These calculated values have been blurred a little, so none is exact

monoclinic ZrO2 (P21/c), Ca on Zr's site next to Ca on Zr's site by approximate HSE06 hybrid DFT (remark: the host may rearrange around Ca_Zr–Ca_Zr(0); the host may rearrange around Ca_Zr(0)) → binding energy Eb for neutral pair from neutral constituents (positive if bound) 0.47 eV
monoclinic InGaZnO4 (P2/m), zinc divacancy (V_Zn–V_Zn), ordered alloy by approximate HSE06 hybrid DFT (remark: v_Zn–v_Zn can rearrange into a lower defect; the host may rearrange around v_Zn(+1); a lower state of v_Zn(+1) may be missing) → binding energy Eb for V_Zn^{2-} + V_Zn^{+} ⇌ (V_Zn–V_Zn)^{-} (positive if bound) 1.48 eV
baddeleyite-type HfO2, pair made of a sulfur dopant on an oxygen site and a sulfur dopant on an oxygen site (S_O–S_O) by approximate HSE06 hybrid DFT (remark: the host may rearrange around S_O–S_O(+8); S_O–S_O(+8) may not be converged; a level of S_O–S_O may be missing) → binding energy Eb for S_O^{4+} + S_O^{4+} ⇌ (S_O–S_O)^{8+} (positive if bound) -1.81 eV
4H-SiC, pair made of a chlorine dopant on a carbon site and an arsenic dopant on a silicon site (Cl_C–As_Si) by approximate HSE06 hybrid DFT (remark: As_Si–Cl_C(+4) may not be converged) → (4+/3+) thermodynamic transition level above the valence band edge 0.44 eV